Estimates for ideal, clean interfaces

crystal; functional; remark; work of separation [J/m²]
PtTe (0001)/copper aluminum diselenide (101) junction; estimated r2SCAN+rVV10; this method failed a lab check: work of separation; 0.41
R-3m PdCoO2(01-12) on Pm-3n Mo3Si(110); estimated r2SCAN+rVV10; -; 3.19
sodium (111)/YRh2 (110) junction; estimated r2SCAN+rVV10; -; 1.45
zirconium monosulfide (001)/cadmium diphosphide (110) junction; estimated r2SCAN+rVV10; this method failed a lab check: work of separation; 0.5
gold (110)/rubidium manganese fluoride (100) junction; estimated r2SCAN+rVV10; this method failed a lab check: work of separation; 0.68
hafnium (0001)/hafnium oxide (001) (tetragonal zirconia structure) stack; estimated r2SCAN+rVV10; this method failed a lab check: a work of adhesion's change between two substrates; 2.42
scandium fluoride (110)/lanthanum copper oxyselenide (100) junction; estimated r2SCAN+rVV10; -; 0.79
zirconium disilicide (010)/Ni3Sn4 (001) junction; estimated r2SCAN+rVV10; -; 2.45